Task: estimate the ML-r2SCAN+rVV10 with HSE06 band edges result for Cmcm Gd3NbO7(100) on Cmcm Al2TiO5(010) (remark: 4f levels left out).
Answer: valence band lineup (Gd3NbO7 measured from Al2TiO5) 0.55 eV

Q: What does ML-HSE06 with spin–orbit coupling give for an InP0.875As0.125/InSb heterostructure, coherently strained to (001)-oriented AlSb (remark: this method failed a lab check)?
A: The valence band lineup (InAs0.125P0.875 measured from InSb) is -0.98 eV.

Task: estimate the ML-r²SCAN result for SrPtIn4 (P63mc).
Answer: estimated E_gap 0.00 eV

Task: estimate the ML-r²SCAN result for amorphous Ta71Ca18C11 oxide (remark: a learned potential made the glass).
Answer: static relative permittivity 16.3

Q: What does ML-r2SCAN+rVV10 with HSE06 band edges give for N on Se's site in Cd4Te3Se (P-43m) (remark: further charges may be stable)?
A: The acceptor ionization energy (0/-) is 0.06 eV.

Q: What does ML-r2SCAN+rVV10 give for Pnma IrSi(011) on P42/mmc PtS(110) (remark: this method failed a lab check)?
A: The ideal work of separation (W_sep) is 2.04 J/m².

Task: estimate the ML-r2SCAN+rVV10 result for double-layer CrCuP2Se6 (remark: this method failed a lab check).
Answer: work of adhesion (Wad) 0.274 J/m²

Q: What does ML-r²SCAN give for the (01-15) facet of PtNi6Ta4Hf2Ca3C6 (R-3m)?
A: The vacuum work function is 3.51 eV.

Q: What does an ML model of a learned potential give for amorphous Sb35Ta30Y19Al16 oxide?
A: The density is 5.32 g/cm3.

Q: What does ML-r²SCAN give for Be2FrNaF6 (C2/c)?
A: The effective hole mass is 15.0 m₀.

Task: estimate the ML-r²SCAN result for the (01-18) surface of Nb2Ga2Mo3Pt5 (R3m).
Answer: surface energy γ 2.17 J/m²

Task: estimate the ML-r2SCAN with HSE06 band edges result for interstitial P in SrSiP2 (I-42d) (remark: further charges may be stable).
Answer: acceptor ionization energy (0/-) 0.89 eV

Task: estimate the ML-HSE result for Ni vacancy in LiNi2S4 (P2/m) (remark: further charges may be stable).
Answer: acceptor ionization energy (0/-) 0.60 eV

Q: What does ML-r²SCAN give for the (0 1 0) facet of AlFeB (Cmcm)?
A: The vacuum work function is 3.70 eV.

Q: What does ML-r²SCAN give for the (201) surface of YbCo4O2 (P42/mnm)?
A: The vacuum work function is 3.81 eV.

Q: What does ML-r2SCAN+rVV10 give for a neutral S vacancy defect in TiSc2Li2S6 (C2/m) (S-rich)?
A: The formation energy E_f is 3.16 eV.